| formula | symmetry | method | result |
|---|---|---|---|
| Si₆H₅N₃OS | P2₁ | ML-r2SCAN+rVV10 | mass per unit volume 1.91 g cm⁻³ |
| La2MgGa3W4 | P-4m2 | ML-r2SCAN | resistivity–mean free path product (ρλ) 21.6 ×10⁻¹⁶ Ω m² |
| MgCaCl₄ | Pmma | ML-r2SCAN+rVV10 and r2SCAN | polaron binding energy Ep (holes) 216 meV |
| Ho₂NRu | P6₃/mmc | ML-r2SCAN | hyperbolic window width 0.004 eV |
| I-43m Pd16S7(110) on P63/mmc MoSe2(0001) | - | ML-r2SCAN+rVV10 | minimum distance across the interface d_min 2.45 angstrom |
| Pr2HfO5 | Pnma | ML-HSE06, of the electrons alone, at long wavelengths | refractive index (RI) 1.94 |
| HgCdTi₄Ra₆O₁₆ | R3m | ML-r2SCAN shifted to the HSE06 gap | lowest photon energy with direct absorption coefficient α_dir ≥ 10 μm⁻¹ 4.60 eV |
| RbDy(SO4)2 | Pnna | ML-r2SCAN | F_vib including zero-point energy at 100 K 86.2 meV/atom |
| dipotassium hexafluorostannate (K₂SnF₆) | R3 | ML-r2SCAN + spin-orbit coupling | Eg (r2SCAN+SOC) 6.39 eV |
| Pt₃Ni₇FeMg₂₈ | P4/mmm | ML-r2SCAN | mean sound velocity vm 3.09 km s⁻¹ |
| NaAs₂ | I-42d | ML-r2SCAN | Debye temperature TD 182 K |
| MnCaSrSe₃ | Cmcm | ML-r2SCAN+rVV10 | predicted bandgap volume deformation potential αV 2.10 eV |